Machine-learning estimates, not calculations

* silicon, Ag in place of one Si atom paired with In on the Si site: ML-estimated HSE06 (remark: shallow levels aren't counted) transition level for +1/0 relative to the VBM 0.17 eV
* germanium, single S atom replacing Ge with Te on the Ge sublattice as its nearest neighbour: ML-predicted HSE06 (remark: shallow levels aren't counted) ε(+2/0) referenced to the valence band edge 0.65 eV
* monoclinic ZrO2, substitutional Ta on the Zr site adjacent to Sn substituting for Zr: ML-predicted HSE06 (remark: shallow levels aren't counted) -1/-2 charge-state transition energy above the VBM 4.92 eV
* monoclinic HfO2, W_Hf-W_Hf complex: ML-predicted HSE06 (remark: shallow levels aren't counted) transition level above valence band (0/-1) 4.79 eV
* rock-salt MgO, nearest-neighbor pair of a Mn atom at an interstitial site and substitutional Fe on the Mg sublattice: estimated HSE06 (remark: shallow levels aren't counted) ε(+2/+1) − E_V 2.91 eV
* α-Al2O3 (space group R-3c), In on Al's site next to interstitial Cu: estimated HSE06 (remark: shallow levels aren't counted) transition level above valence band (+1/-1) 6.68 eV
* α-quartz SiO2 (space group P3221), As_O-Be_i pair: surrogate HSE06 (remark: shallow levels aren't counted) transition level above valence band (+2/+1) 1.21 eV
* rutile SnO2 (space group P42/mnm), Cl at an O site paired with substitutional In on the Sn sublattice: ML-HSE06 (remark: shallow levels aren't counted) thermodynamic +3/+1 level above the valence band 0.1 eV
* bulk 2H-WS2, Hf_W substitutional defect and the Ti-on-W substitution on neighbouring sites: surrogate HSE06 (remark: shallow levels aren't counted) transition level for -1/-2 relative to the VBM 0.55 eV
* zircon-type HfSiO4, single Sn atom replacing Si adjacent to Nb on the Si sublattice: ML-HSE06 (remark: shallow levels aren't counted) (0/-1) level measured from the valence band maximum 5.41 eV
* quartz-type GeO2, substitutional C on the O site and one Li atom in an interstitial position side by side: ML-HSE06 (remark: shallow levels aren't counted) transition level above valence band (+1/0) 3.14 eV
* β-Ga2O3, N in place of one O atom paired with Te at an O site: surrogate HSE06 (remark: shallow levels aren't counted) +5/+4 level, VBM-referenced 0.52 eV